Surrogate-model predictions

| Compound | Space group | Case | Functional | Result |
|---|---|---|---|---|
| monoclinic HfO2 | - | Zr at a site normally held by Hf immediately neighbouring the Ni_Hf substitutional defect | ML-predicted HSE06 | neutral complex dissociation energy 0.02 eV |
| α-Al2O3 | - | As on O's site next to interstitial C | ML-predicted HSE06 | binding energy of the -3 complex -0.01 eV |
| c-Si | - | 1NN complex of a single F atom replacing Si with the Cu_i defect | ML-predicted HSE06 | binding energy of the pair in charge state +1 1.14 eV |
| HfZrO4 | Pc | nearest-neighbour configuration of the Hf vacancy and the N_O substitutional defect, an ordered alloy | ML-HSE06 | binding energy for E_F pinned at the conduction band's bottom -0.68 eV |
| rutile TiO2 | P42/mnm | nearest-neighbour configuration of Nb occupying one Ti site and Si on the O sublattice | ML-HSE06 | neutral-state association energy 0.69 eV |
| w-AlN | - | P_N-Li_i pair | ML-estimated HSE06 | binding energy (attraction positive) for P_N(0) + Li_i(+1) → P_N–Li_i(+1) 0.18 eV |
| low quartz (SiO2) | - | nearest-neighbor pair of iodine in place of one oxygen atom and arsenic replacing a silicon atom | ML-HSE06 | binding energy (attraction positive) for As_Si(-1) + I_O(0) + e⁻ → As_Si–I_O(-2) 1.49 eV |
| alpha-GaN | - | C_Ga-Y_Ga pair | estimated HSE06 | Fermi-level-dependent binding energy at the valence band's top 0.79 eV |